Ca2Au4Ag3Sb (space group P-4m2); ML-r²SCAN; plasma frequency: 4.10 eV
ZnB4Sb3 (space group P-1); ML-r2SCAN+rVV10; plasma frequency: 3.43 eV
Th2SnC2 (space group I4/mmm); ML-r2SCAN+rVV10, from the Fermi surface; directionally averaged Drude plasma energy: 4.10 eV
MgInTe3 (space group P2_1/m); ML-r2SCAN+rVV10; plasma frequency: 2.14 eV
Al6CrAs2 (space group P-3m1); ML-r²SCAN; plasma frequency: 3.02 eV
Sr4Mn3 (space group R-3m); ML-r²SCAN; plasma frequency: 1.80 eV
NiAuSe2 (space group R-3m); ML-r²SCAN; plasma frequency: 2.79 eV
AgAu3Sn (space group P21/m); ML-r²SCAN; plasma frequency: 6.10 eV
Gd2Os3Al (space group R-3); ML-r²SCAN; plasma frequency: 2.80 eV
La5Sn3As (space group P6_3/mcm); ML-r²SCAN; plasma frequency: 0.48 eV
Rh6CuGa5 (space group Cmmm); ML-r²SCAN; plasma frequency: 4.38 eV
ErMgTi (space group P-62m); ML-r²SCAN; plasma frequency: 1.80 eV
V8FeRe4Si7Ag3 (space group P6_322); ML-r²SCAN; plasma frequency: 1.83 eV
Ni8Ir (space group I4/mmm); ML-r²SCAN; plasma frequency: 5.73 eV
La5Co2B3As2Ir3C5 (space group P4/nmm); ML-r²SCAN; plasma frequency: 2.81 eV
La2Mo2C3 (space group P2_1/c); ML-r²SCAN; plasma frequency: 2.01 eV
CaNi5Pd6Pt2 (space group C2/m); ML-r²SCAN; plasma frequency: 3.79 eV
HfPt6Ga (space group P4/mmm); ML-r²SCAN; plasma frequency: 3.42 eV
Ti4WPd3 (space group P2/m); ML-r²SCAN; plasma frequency: 3.41 eV
Rh2ZnGa (space group Pmma); ML-r²SCAN; plasma frequency: 5.63 eV
Sc5AlAs3 (space group P6_3/mcm); ML-r²SCAN; plasma frequency: 2.29 eV
Ta5Re3 (space group Im-3m); ML-r²SCAN; plasma frequency: 5.74 eV
La3Al4Ir6 (space group P-3m1); ML-r²SCAN; plasma frequency: 3.46 eV
Cs2Ta6CrSe11S4 (space group P-6m2); ML-r²SCAN; plasma energy ħω_p (r2SCAN): 1.31 eV